Machine-learning estimates for possibly hypothetical materials (not calculations):

ML-HSE06, on the structure from r2SCAN+U gives LaGd3V2O11 [R-3] an electronic dielectric constant of 4.48.
ML-r2SCAN predicts that the (110) surface of HfGaSi [Cmcm] has an E_vac − E_F of 4.11 eV.
ML-r2SCAN predicts that a-Hf₀.₃₇La₀.₃₁Al₀.₂₅Zr₀.₀₇O₁.₃₄N₀.₂₅ (remark: a learned potential made the glass) has an ε(0) of 19.9.
ML-HSE06 predicts that Mn₂NiS₄ [C2/m] has an E_form of -0.78 eV per atom.
ML-HSE06+SOC predicts that the Ge/Al₀.₈₁₂₅Ga₀.₁₈₇₅As₀.₆₂₅Sb₀.₃₇₅ heterojunction, (001) orientation, at the in-plane lattice constant of GaP (remark: this method failed a lab check) has a conduction-band offset (Al₀.₈₁₂₅Ga₀.₁₈₇₅As₀.₆₂₅Sb₀.₃₇₅ minus Ge) of -0.39 eV.
ML-HSE06 with spin-orbit coupling where it matters, over all directions gives WBe₂Mg₃Sr₂O₁₀ [P6₁] an electron band mass of 2.60 m0.
ML-r2SCAN gives the (11-20) facet of Cu₂SnHf₃ [P-3m1] an E_vac − E_F of 4.23 eV.
ML-r2SCAN+rVV10 predicts that In₂CuTe [R-3m] has a shear modulus of 21.4 GPa.
ML-r2SCAN+rVV10 with HSE06 band edges predicts that 1L GaTe/Ag (110) (remark: this method failed a lab check) has a Schottky barrier to the conduction band of 0.39 eV.
ML-HSE06 predicts that amorphous Ta63Si30Ti7 oxide (remark: a learned potential made the glass) has an estimated E_g including tail states of 4.73 eV.
ML-r2SCAN gives amorphous Ni63Cu15Ta13Co9 (remark: a learned potential made the glass) a mass density (ρ) of 10.74 g/cm^3.
ML-r2SCAN with hybrid band edges gives the amorphous SiTiO₄/1L MoSe₂ interface (remark: a learned potential made the glass; this method failed a lab check) a conduction-band offset (SiTiO₄ minus MoSe₂) of 0.70 eV.